Learned estimates of DFT results for known or invented materials.

| Formula | Symmetry | System | Theory | Remark | Result |
|---|---|---|---|---|---|
| In2ScS3 | P2_1/m, monoclinic | - | ML-r²SCAN+rVV10 | without LO-TO splitting | highest zone-center phonon 333 cm⁻¹ |
| CaV2F12 | P-1, triclinic | - | ML-hybrid DFT (HSE06) | - | estimated band gap 4.98 eV |
| Os(10-10) (P6_3/mmc) deposited on HfZrO4(101) (P-1) [baddeleyite (-101)] | - | - | ML-r²SCAN+rVV10 | this method failed a lab check | work of separation 1.95 J/m² |
| Si0.0625Ge0.9375/AlAs0.875P0.125 on In0.25Al0.75P(001) | - | - | ML-HSE06 + spin-orbit coupling | this method failed a lab check | hole barrier from the first layer into the second 1.28 eV |
| Cs2PuSbO6 | P-3m1 | - | ML-DFT (r2SCAN) | - | hole mass 11.3 m_e |
| MgCdBe2Te4 (100) surface | I-4, tetragonal | - | ML-DFT (r2SCAN) | - | surface energy 0.48 J/m² |
| Hf3Ga7 (113) surface | P-4m2, tetragonal | - | ML-DFT (r2SCAN) | - | surface energy 1.44 J/m² |
| CsAcTiS4 | P2_1/m, monoclinic | - | ML-hybrid DFT (HSE06) | - | estimated band gap 3.31 eV |
| W5Si3/GaAs(001) stack | - | - | ML-r²SCAN with HSE06 band edges | this method failed a lab check | electron barrier 0.67 eV |
| Co4Al2O9 | P-3c1 | (01-12) surface | ML-DFT (r2SCAN) | - | adsorption energy of H by r2SCAN -1.18 eV |
| HfO2(100) (Pca2_1) deposited on YCuO2(11-20) (P6_3/mmc) | - | - | ML-r²SCAN+rVV10 | this method failed a lab check | work of separation 1.70 J/m² |
| Hf2Ni/BP(110) stack | - | - | ML-r²SCAN with HSE06 band edges | this method failed a lab check | electron barrier 1.17 eV |